Machine-learning estimates for real and hypothetical materials (not calculations).

formula  space group  theory  C44 [GPa]
Sr7Y3Rh21C8Se  P-62m  ML-r2SCAN  45.5
HfZrRhCu  P4mm  ML-r2SCAN  49.4
BaCu8Zn4  I4/mmm  ML-r2SCAN  27.5
Hf6ScRh5  Immm  ML-r2SCAN  51.7
La4NiTe3  Cmmm  ML-r²SCAN+rVV10  24.3
Cu3Hg6Te2S  P-3  ML-r2SCAN  7.9
CdLa3Au4  I4/mmm  ML-r2SCAN  11.5
Nb2Al5Fe12Sn5  R-3m  ML-r2SCAN  52.0
Ta7Nb14Ni6S6  R-3m  ML-r2SCAN  85.6
Ni7SbP2  I4/mmm  ML-r2SCAN  76.3
double perovskite Ca2CrReO6  -  ML-r²SCAN+U  98.2
PbPr2InO  P4/mmm  ML-r²SCAN+rVV10  28.0
KAlP4O12  C2/c  ML-r2SCAN  34.1
Y2Ir3Mg2  C2/m  ML-r2SCAN  47.6
Zr12TiZn3  P4/mmm  ML-r2SCAN  56.3
HfCo6Ge6  Amm2  ML-r2SCAN  95.8
MgTi4N5  Immm  ML-r2SCAN  192.4
NiMnSnS4  Imma  ML-r2SCAN  46.5
Ba3SrNbIrRh2  R3m  ML-r²SCAN+rVV10  2.7
Zr2GaN  P6_3/mmc  ML-r2SCAN  108.6
Rb9Co6NiAgF24  P1  ML-r²SCAN+U  22.5
KScHPrP2O9  P-1  ML-r2SCAN  36.6
VMgIr6  P-6m2  ML-r2SCAN  125.0
SeRhCuAl2  R-3  ML-r2SCAN  17.0